Surrogate-model predictions

Calculations on Hf on Si's site next to interstitial C in alpha-quartz SiO2 (P3221) with ML-HSE06 yield a binding energy E_b for neutral pair from neutral constituents (positive if bound) of 0.7 eV. Calculations on Ga_As–Co_i in cubic gallium arsenide with estimated HSE06 yield a binding energy E_b for Ga_As^0 + Co_i^+ -> (Ga_As–Co_i)^+ (positive if bound) of 0.59 eV.